Surrogate-model predictions

Calculations on the Ia-3 Dy₂O₃(110)/P2/c InTaO₄(110) interface with surrogate r2SCAN+rVV10 yield an ideal work of separation of 3 J m⁻². Calculations on Pm-3m Ni3Si(110) on I4/mmm In(110) with surrogate r2SCAN+rVV10 yield an ideal work of separation of 3.1 J m⁻². Calculations on the Fm-3m HfN(100)/P6/mmm NbAu₂(10-10) interface with surrogate r2SCAN+rVV10 yield an ideal work of separation of 2.8 J m⁻². Calculations on the R-3m As(0001)/P2₁3 RhSi(100) interface with surrogate r2SCAN+rVV10 yield an ideal work of separation of 1.1 J m⁻². Calculations on the R-3m PdCoO₂(0001)/R-3m RbPrSe₂(0001) interface with surrogate r2SCAN+rVV10 (remark: this method failed a lab check: work of separation) yield an ideal work of separation of 1.1 J m⁻². With surrogate r2SCAN+rVV10, we obtain for the I4/mmm VNi₃(112)/P6₃/mmc MgMoN₂(0001) interface (remark: this method failed a lab check: work of separation) an ideal work of separation of 2.6 J m⁻². Calculations on P63/mmc Hf(0001) on P21/m HfTe3(001) with surrogate r2SCAN+rVV10 yield an ideal work of separation of 2.4 J m⁻². With surrogate r2SCAN+rVV10, we obtain for the Pbcn Mo₂C(010)/P6₃/mmc Ru(10-11) interface an ideal work of separation of 5.2 J m⁻². With surrogate r2SCAN+rVV10, we obtain for Ti(0001)/TiO2-ended BaTiO₃(001) (remark: this method failed a lab check: a work of adhesion's change between two substrates) an ideal work of separation of 3.5 J m⁻². Calculations on the P6₃/m Nb₃S₄(10-10)/C2/c GdNbO₄(110) interface with surrogate r2SCAN+rVV10 (remark: this method failed a lab check: work of separation) yield an ideal work of separation of 1.6 J m⁻². Calculations on Sn(100)/YAlO₃(001) with surrogate r2SCAN+rVV10 (remark: this method failed a lab check: a work of adhesion's change between two substrates) yield an ideal work of separation of 0.6 J m⁻². Calculations on Na(110)/brookite-structured TiO₂(110) with surrogate r2SCAN+rVV10 (remark: this method failed a lab check: a work of adhesion's change between two substrates) yield an ideal work of separation of 1.4 J m⁻².